# ML estimates for possibly hypothetical materials

With ML-r2SCAN+rVV10, we obtain for Ni2Si(001) on SiC(100) [F-43m] (remark: this method failed a lab check) an interface separation energy of 4.57 J/m2.

With ML-r2SCAN+rVV10, we obtain for V3B4(001) on BeSe(110) (remark: this method failed a lab check) an interface separation energy of 1.99 J/m2.

With ML-r2SCAN+rVV10, we obtain for BaZnO2(01-12) on TaB(111) (remark: this method failed a lab check) an interface separation energy of 2.54 J/m2.

With ML-r2SCAN+rVV10, we obtain for NbSi2(10-10) on cubic ZnS(110) (remark: this method failed a lab check) an interface separation energy of 1.38 J/m2.